Machine-learning estimates, not calculations

Within surrogate r²SCAN+rVV10, trigonal Sb2Te(0001) grown on antifluorite K2Te(111) (remark: this method failed a lab check: work of separation) is found to have a work of separation per unit area of 0.21 J/m². spinel ZnRh2O4(110) grown on tetragonal NiSi3P4(102) was studied in surrogate r²SCAN+rVV10, where its work of separation per unit area equals 2.68 J/m². Within surrogate r²SCAN+rVV10, tetragonal SrGa4(101) grown on trigonal TiS2(0001) (remark: this method failed a lab check: work of separation) is found to have a work of separation per unit area of 1.34 J/m². P63/mmc Cd(0001) on 4H SiC(10-10) was studied in surrogate r²SCAN+rVV10 (remark: this method failed a lab check: work of separation), where its work of separation per unit area equals 1.85 J/m². Within surrogate r²SCAN+rVV10, anti-ThCr2Si2-type La2BiO2(101) grown on cubic LaS(100) is found to have a work of separation per unit area of 1.07 J/m². Pnma AlO2H(100) on Pnma MgB4(001) was studied in surrogate r²SCAN+rVV10, where its work of separation per unit area equals 0.91 J/m². hexagonal GaN(0001)B grown on trigonal ZrSe2(0001) was studied in surrogate r²SCAN+rVV10, where its work of separation per unit area equals 0.53 J/m². Pnnm NiSb2(010) on C2/m As2Te3(001) was studied in surrogate r²SCAN+rVV10 (remark: this method failed a lab check: work of separation), where its work of separation per unit area equals 0.45 J/m². Within surrogate r²SCAN+rVV10, Pm-3m Sr3SnO(100) on P63/mmc Ti3Al(10-10) is found to have a work of separation per unit area of 1.89 J/m². hexagonal Sr(0001) grown on hexagonal WS2(0001) was studied in surrogate r²SCAN+rVV10 (remark: this method failed a lab check: work of separation), where its work of separation per unit area equals 1.11 J/m². P42/mnm Ti2N(110) on Fd-3m Si(110) was studied in surrogate r²SCAN+rVV10 (remark: this method failed a lab check: work of separation), where its work of separation per unit area equals 4.32 J/m². Within surrogate r²SCAN+rVV10, tetragonal Pt3Ge(101) grown on tetragonal LaCuOS(001) (remark: this method failed a lab check: work of separation) is found to have a work of separation per unit area of 1.95 J/m². tetragonal HfH2(112) grown on tetragonal BaS3(001) was studied in surrogate r²SCAN+rVV10 (remark: this method failed a lab check: work of separation), where its work of separation per unit area equals 2.37 J/m². Within surrogate r²SCAN+rVV10, tetragonal Ca3BN3(110) grown on orthorhombic Ge2ON2(110) is found to have a work of separation per unit area of 2.03 J/m². Pm-3m TiRu(100) on I4/m Nb5Te4(100) was studied in surrogate r²SCAN+rVV10, where its work of separation per unit area equals 2.16 J/m². Within surrogate r²SCAN+rVV10, C15 PrPt2(111) grown on cubic Ar(100) (remark: this method failed a lab check: work of separation) is found to have a work of separation per unit area of 0.32 J/m². Within surrogate r²SCAN+rVV10, Im-3m W(110) on I-42d AgGaTe2(110) (remark: this method failed a lab check: work of separation) is found to have a work of separation per unit area of 2.14 J/m². Pm-3m YAg(110) on I4/mmm HfH2(101) was studied in surrogate r²SCAN+rVV10, where its work of separation per unit area equals 1.99 J/m². Within surrogate r²SCAN+rVV10, B1 ThSe(100) grown on D0a Cu3Al(001) is found to have a work of separation per unit area of 2.06 J/m². cubic AuZn(110) grown on cubic InAs(110) was studied in surrogate r²SCAN+rVV10 (remark: this method failed a lab check: work of separation), where its work of separation per unit area equals 1.11 J/m². orthorhombic Cu2SnTe3(010) grown on tetragonal Mo5Si3(101) was studied in surrogate r²SCAN+rVV10, where its work of separation per unit area equals 2.13 J/m². Within surrogate r²SCAN+rVV10, cubic LaRu2(111) grown on cubic K2Pt(111) (remark: this method failed a lab check: work of separation) is found to have a work of separation per unit area of 1.58 J/m². hexagonal Ru(10-10) grown on hexagonal YCu5(10-10) was studied in surrogate r²SCAN+rVV10, where its work of separation per unit area equals 3.81 J/m². body-centered cubic Na(100) grown on hexagonal WSe2(0001) was studied in surrogate r²SCAN+rVV10 (remark: this method failed a lab check: work of separation), where its work of separation per unit area equals 0.55 J/m². hexagonal TiB2(0001) grown on tetragonal BaS3(100) was studied in surrogate r²SCAN+rVV10 (remark: this method failed a lab check: work of separation), where its work of separation per unit area equals 4.49 J/m². hexagonal MnAs(10-10) grown on tetragonal PrOI(001) was studied in surrogate r²SCAN+rVV10 (remark: this method failed a lab check: work of separation), where its work of separation per unit area equals 0.21 J/m². tetragonal TiGa3(001) grown on 413 MAX phase AlTi4N3(0001) was studied in surrogate r²SCAN+rVV10, where its work of separation per unit area equals 4.52 J/m². CaF2-type NiSi2(111) grown on trigonal Co2AlSi2(11-20) was studied in surrogate r²SCAN+rVV10, where its work of separation per unit area equals 2.56 J/m². rhombohedral MgAl2Se4(0001) grown on cubic CaS(100) was studied in surrogate r²SCAN+rVV10, where its work of separation per unit area equals 0.25 J/m². Within surrogate r²SCAN+rVV10, hexagonal Zr5Al3C(0001) grown on hexagonal YSi2(11-20) is found to have a work of separation per unit area of 3.05 J/m². Within surrogate r²SCAN+rVV10, L12 TmIn3(110) grown on hexagonal MoP(10-10) is found to have a work of separation per unit area of 2.26 J/m². orthorhombic WTe2(001) grown on rhombohedral AgScO2(11-20) was studied in surrogate r²SCAN+rVV10 (remark: this method failed a lab check: work of separation), where its work of separation per unit area equals 0.43 J/m².